formula; symmetry; system; theory; remark; result
GaAs0.5Sb0.5/AlSb on GaSb(001); -; -; ML-HSE06 + SOC; this method failed a lab check; valence band offset (GaAs₀.₅Sb₀.₅ relative to AlSb) 0.32 eV
Er2 S5 Zr1; Pnma; F replacing S, at the chemical potential limit most favorable to the defect; ML-r2SCAN+rVV10 with HSE06 band edges; further charges may be stable; formation energy ΔEf with the Fermi level at the center of the bandgap 0.20 eV
Ge1 O6 Se2; Pa3̄; N replacing O; ML-DD-RSH-CAM; further charges may be stable; trap level Et − Ev (0/-) 3.87 eV
Ti4Be4ZnSi2C4; Cm; (110) surface; ML-r2SCAN meta-GGA; -; WF 4.09 eV